Machine-learning estimates, not calculations

The titanium-tantalum pair (Ti$_\text{Zn}$–Ta$_\text{Zn}$) in wurtzite zinc oxide in P6$_{3}$mc, hexagonal was studied in ML-predicted HSE, where its binding energy (positive if they attract) (Ta_Zn(+1) + Ti_Zn(+2) → Ta_Zn–Ti_Zn(+3)) equals -0.8 eV.
The silicon-boron pair (Si$_\text{Ge}$–B$_\text{Ge}$) in quartz-type germanium dioxide was studied in estimated HSE, where its binding energy (positive if they attract) (Fermi level at the conduction band's bottom) equals -0.13 eV.
Within ML-predicted HSE, the carbon-beryllium pair (C$_\text{O}$–Be$_\text{Hf}$) in monoclinic hafnium oxide in P2$_{1}$/c, monoclinic (remark: shallow levels aren't counted) is found to have a transition level above valence band (+2/0) of 3.51 eV.
Na on Al's site next to interstitial H in zinc-blende AlAs in F-43m was studied in surrogate HSE, where its binding energy (positive if they attract) (Fermi level at the conduction band's bottom) equals -0.61 eV.
Br on O's site next to Li on Ga's site in beta-Ga2O3 in C2/m was studied in ML-estimated HSE, where its binding energy (positive if they attract) (Fermi level at the conduction band's bottom) equals 1.65 eV.
As on Hf's site next to Y on Hf's site in HfZrO4 in Pc (an ordered alloy) was studied in ML-estimated HSE, where its binding energy (positive if they attract) (Fermi level at mid-gap) equals 0.37 eV.
Within ML-estimated HSE, the hydrogen-zinc pair (H$_\text{i}$–Zn$_\text{Mg}$) in B1 magnesium oxide (remark: shallow levels aren't counted) is found to have a transition level above valence band (+2/+1) of 0.34 eV.
Within surrogate HSE, a vacancy of C next to interstitial Co in 4H-SiC in P63mc (remark: shallow levels aren't counted) is found to have a transition level above valence band (+2/+1) of 0.79 eV.